formula	space group	case	functional	remark	result
Cs₂NiF₄	#64	at 300 kelvin	ML-r2SCAN	-	κ_lat without phonon-isotope scattering 1.44 W/(m·K)
CuBi₂S₄	#2	-	ML-r2SCAN	-	formation energy -0.32 eV per atom
NaNbO3/Ba0.5Ca0.5SnO3 on SrTiO3(001)	-	-	an ML model of a dielectric-dependent hybrid with spin–orbit coupling	this method failed a lab check	valence-band offset (NaNbO₃ minus Ba₀.₅Ca₀.₅SnO₃) 0.52 eV
Ni₆GaTe₂	#164	-	ML-HSE06	-	estimated band gap 0.00 eV
Fe2GaIn	Fm-3m	-	ML-r2SCAN	-	bulk modulus K 110 GPa
Ag₅AuZn₆	#65	-	ML-r2SCAN	-	shear modulus μ 26.1 GPa
Ca₃NiO₄	#173	-	ML-HSE06	-	estimated band gap 3.86 eV
InGaO₃	#169	-	ML-HSE06	-	high-frequency dielectric constant ε_∞ 3.63
LaPb3 on Ge(111)	-	-	ML-r2SCAN	-	specific interface energy γ_i 0.14 J m⁻²
Ca₆HfS₈	#225	N substitutional on S (N_S)	ML-r2SCAN with HSE06 band edges	further charges may be stable	(0/1-) charge transition level above the VBM 0.83 eV
(010) AlS surface	#63	from the bulk band edges	ML-r2SCAN	-	ionization potential 5.77 eV
BiAuO₂	#62	at 300 kelvin	ML-r2SCAN+U	-	κ_lat without phonon-isotope scattering 3.4 W/(m·K)
ZrO₂/Pd₃Mn interface	-	-	ML-r2SCAN	a learned potential made the glass	unrelaxed work of separation 1.30 J m⁻²
a-Si₀.₄₄Sb₀.₁₁Te₀.₄S₀.₀₅	-	-	ML-r2SCAN+rVV10	a learned potential made the glass	modulus of elasticity 29.7 GPa
a-Zn₀.₃₄Al₀.₃Mg₀.₂₁In₀.₁₅O₁.₂₂₅	-	-	ML-r2SCAN+rVV10	a learned potential made the glass	modulus of elasticity 112 GPa
Ba(N₃)₂	#11	-	ML-HSE06	-	high-frequency dielectric constant ε_∞ 2.86